Task: estimate the ML-hybrid DFT (HSE06) result for K$_{4}$YAc$_{3}$O$_{8}$ (space group R-3m).
Answer: predicted E$_{gap}$ 4.55 eV

Task: estimate the ML-DFT (r2SCAN) result for Ga$_{7}$TcSi$_{7}$O$_{24}$(PO$_{4}$) (space group P1).
Answer: formation energy -2.45 eV/atom

Q: What does ML-DFT (r2SCAN) give for a solid solution of calcium in aluminum at a temperature of 700 K?
A: The free energy change per solute atom on segregation from the bulk to grain boundaries is -1.07 eV.

Q: What does an ML model of the study of adsorption in HSE06+D4 (starting from r2SCAN+rVV10's structures) give for a Ni$_{2}$S(21-1) slab (space group C2/c)?
A: The E$_{ads}$ of CO (HSE06+D4) is -1.47 eV.

Task: estimate the ML-DFT (r2SCAN) result for the a-SiO$_{2}$/a-HfO$_{2}$ interface with Na–Nd oxide interlayer (cation ratio 75:25) (remark: a learned potential made the glass; this method failed a lab check; the HfO2 is largely crystalline).
Answer: V$_{t}$ shift -1.378 V

Task: estimate the ML-r2SCAN+rVV10 result for bilayer NbRhTe$_{4}$ (remark: this method failed a lab check).
Answer: work of separation 0.367 J m-2

Q: What does ML-r2SCAN+rVV10 give for amorphous Hf$_{14}$Si$_{10.9}$B$_{10.2}$O$_{65}$ (remark: a learned potential made the glass)?
A: The ρ is 5.04 g/cm^3.

Q: What does ML-r2SCAN+rVV10 with HSE06 band edges give for a rhombohedral YI$_{3}$(0001)/monoclinic MgMoO$_{4}$(010) heterostructure?
A: The VBO (film − the substrate) is 1.18 eV.

Task: estimate the ML-hybrid DFT (HSE06) result for tin on the bismuth site in Ti$_{2}$Ni$_{2}$GaBi (space group I-42d) (remark: further charges may be stable).
Answer: trap level E$_{t}$ − E$_{v}$ (0/−) 0.02 eV

Q: What does ML-DFT (r2SCAN) give for Zr3Cu on amorphous ZrO2 (remark: a learned potential made the glass; this method failed a lab check)?
A: The effective work function is 3.73 eV.

Task: estimate the ML-DFT (r2SCAN) result for Ca$_{3}$Lu/HfSiO$_{4}$ (remark: a learned potential made the glass).
Answer: unrelaxed work of separation 3.01 J m-2

Q: What does ML-DFT (r2SCAN) give for RbLuS$_{2}$ (space group R-3m)?
A: The electron effective mass is 0.51 m_0.